Q: What does ML-DFT (r2SCAN) give for the (111) facet of niobium cobalt beryllium boride (Nb3Co4Be7B) (space group #225)?
A: The surface energy is 2.74 J/m2.

Q: What does an ML model of the study of adsorption in HSE06 (starting from r2SCAN's structures) give for the (001) surface of Y4As2S3 (space group P2/m)?
A: The adsorption energy of CO by HSE06 is -0.40 eV.

Task: estimate the ML-r2SCAN+rVV10 result for a-La0.49Ti0.34Zr0.17O1.63N0.09 (remark: a learned potential made the glass).
Answer: density 5.47 g/cm³

Task: estimate the ML-r2SCAN+rVV10 result for lanthanum titanium sulfide (La5Ti4S) (space group #71).
Answer: plasma frequency 1.96 eV

Q: What does ML-r2SCAN with HSE06 band edges give for the point defect C_O in BaO7Si2Zn2 (space group #63) (remark: further charges may be stable)?
A: The transition level above valence band (0/-1) is 3.18 eV.

Task: estimate the ML-r2SCAN+rVV10 result for barium strontium calcium selenide (Ba2SrCaSe4) (space group #158) (remark: without LO-TO splitting).
Answer: highest zone-center phonon 201 cm-1

Q: What does ML-r2SCAN with HSE06 band edges give for the point defect Al_Ge in GeO2 (space group #60) (remark: further charges may be stable)?
A: The transition level above valence band (0/-1) is 1.20 eV.

Q: What does ML-r2SCAN with HSE06 band edges give for P on Si's site in ZrSiO4 (space group I41/a) (remark: further charges may be stable)?
A: The transition level above valence band (+1/0) is 5.04 eV.

Task: estimate the ML model of the study of adsorption in HSE06 (starting from r2SCAN's structures) result for the (001) facet of barium erbium iron oxide (BaErFeO4) (space group #129).
Answer: adsorption energy of OH by HSE06 1.40 eV

Task: estimate the ML model of a dielectric-dependent hybrid + SOC result for the KSb0.5Nb0.5O3–LaScO3 heterointerface grown on BaSnO3(001) (remark: this method failed a lab check).
Answer: hole barrier from the first layer into the second -0.09 eV

Task: estimate the ML-DFT (r2SCAN) result for cesium titanium lead oxide (Cs8Ti3Pb2O12) (space group #146).
Answer: static dielectric constant 10.4

Q: What does ML-DFT (r2SCAN) give for the Zr-Fe-Co-Ni compound ZrFe3Co4Ni4 (space group #123)?
A: The predicted band gap is 0.00 eV.

Task: estimate the ML-r2SCAN with HSE06 band edges result for a HfW2/6H-SiC(0001) stack (remark: this method failed a lab check).
Answer: electron barrier 0.86 eV

Task: estimate the ML-DFT (r2SCAN) result for the point defect Vac_Th (q = 0) in thorium iridium oxide (Th2Ir2O7) (space group #227) (Th-rich).
Answer: formation energy 9.28 eV

Q: What does ML-r2SCAN+rVV10 with HSE06 band edges give for the point defect Sn_Sb in gallium aluminum antimonide (GaAl2Sb3) (space group #9) (in the growth that favours it most) (remark: further charges may be stable)?
A: The formation energy with Fermi level in mid gap is 0.30 eV.

Task: estimate the ML-DFT (r2SCAN) result for the (113) facet of Fe-Co-V compound Fe8Co3V (space group #123).
Answer: surface energy 2.78 J/m2